Machine-learning estimates, not calculations

Crystal	Space group	Case	Theory	Remark	Result
low quartz (SiO2)	-	F-Na pair (F_i–Na_Si)	surrogate HSE06	shallow levels aren't counted	(-3/-4) transition level above the valence band 4.9 eV
InP	-	H-Y pair (H_i–Y_In)	surrogate HSE06	-	pair binding energy (neutral pair from neutral constituents, positive means attraction) 0.22 eV
zinc-blende SiGe	F-43m	Li on Si's site next to Sn on Ge's site, an ordered alloy	ML-estimated HSE06	shallow levels aren't counted	(-2/-3) triple acceptor level above the valence band 1.03 eV
Si	-	Be-Sn pair (Be_i–Sn_Si)	ML-predicted HSE06	-	pair binding energy (neutral pair from neutral constituents, positive means attraction) 0.24 eV
AlAs	-	Zr interstitial migration, q=+2	estimated r2SCAN	-	migration barrier 1.83 eV
sinoite (Si2N2O)	-	Sn-P pair (SnSi–PSi)	surrogate HSE06	-	pair binding energy (P_Si′ + Sn_Si′′ -> (P_Si-Sn_Si)′′′, positive means attraction) -0.23 eV
zinc-blende ZnSe	F-43m	Lu on Zn's site next to Si on Se's site	ML-predicted HSE06	-	pair binding energy (Lu_Zn^• + Si_Se^× -> (Lu_Zn-Si_Se)^•, positive means attraction) 0.27 eV
ordered Hf0.5Zr0.5O2	Pc	O-Lu pair (OHf–LuHf), atomically ordered alloy	ML-estimated HSE06	shallow levels aren't counted	(-3/-4) transition level above the valence band 4.34 eV
GaAs	-	Li-Al pair (Li_i–Al_Ga)	ML-HSE06	-	pair binding energy (Al_Ga^× + Li_i^• -> (Al_Ga-Li_i)^•, positive means attraction) -0.06 eV
ZrO2	P21/c	vanadium migration by the interstitial mechanism, monoclinic, charge +2	ML-HSE06	-	migration barrier 2.69 eV
tetragonal GeO2	-	Na-Li pair (Na_i–Li_i)	surrogate HSE06	-	pair binding energy (E_F = E_v + E_g/2, positive means attraction) -0.14 eV
GaN	P63mc	Fe migration by the vacancy mechanism, wurtzite, on Ga's site, paired with a vacancy of Ga, charge +2	ML-r2SCAN	-	migration barrier 2.78 eV
rutile SnO2	P4_2/mnm	N-Mg pair (N_i–Mg_Sn)	ML-predicted HSE06	-	pair binding energy (Mg_Sn^× + N_i^•• -> (Mg_Sn-N_i)^••, positive means attraction) 2.39 eV
AlN	-	Cl-P pair (Cl_i–P_Al)	surrogate HSE06	-	pair binding energy (neutral pair from neutral constituents, positive means attraction) 2.19 eV
beta-Si3N4	P63/m	Zr on Si's site next to interstitial Li	ML-HSE06	-	pair binding energy (Zr_Si′′ + Li_i′ -> (Zr_Si-Li_i)′′′, positive means attraction) 0.29 eV
α-Al2O3	-	Fe-C pair (FeAl–CO)	estimated HSE06	-	pair binding energy (C_O^•• + Fe_Al^× -> (C_O-Fe_Al)^••, positive means attraction) 1.67 eV
Ge	-	Ni-F pair (Ni_i–F_i)	ML-estimated HSE06	shallow levels aren't counted	(+1/-1) transition level above the valence band 0.11 eV
CdTe	-	Be-In pair (Be_i–In_Cd)	ML-estimated HSE06	-	pair binding energy (neutral pair from neutral constituents, positive means attraction) 0.2 eV
m-HfO2	-	Zr-Nb pair (ZrHf–NbHf)	surrogate HSE06	shallow levels aren't counted	(0/-1) acceptor level above the valence band 4.5 eV
ZnO	-	interstitial vanadium atom complexed with a Re-on-Zn substitution	ML-predicted HSE06	shallow levels aren't counted	(+5/+4) transition level above the valence band 0.4 eV
2H-MoS2	P63/mmc	Sb on Mo's site next to interstitial Cl	estimated HSE06	shallow levels aren't counted	(0/-1) acceptor level above the valence band 1.27 eV
wurtzite BeO	P63mc	N on O's site next to Nb on Be's site	estimated HSE06	shallow levels aren't counted	(-2/-3) triple acceptor level above the valence band 9.5 eV
anatase TiO2	I41/amd	Se on O's site next to a vacancy of Ti	ML-estimated HSE06	-	pair binding energy (Se_O^× + V_Ti′′′′ -> (Se_O-V_Ti)′′′′, positive means attraction) 0.91 eV
Al	-	diffusion of Al-site Hf via Al vacancies	ML-r2SCAN	-	migration barrier 1.6 eV